AsMnRh6 in P4/mmm
functional: ML-r²SCAN
interband imaginary permittivity ε″ at 1.5 eV: 47.3

SiGe3P2Ir in P63mc
functional: ML-r²SCAN
interband imaginary permittivity ε″ at 1.5 eV: 8.0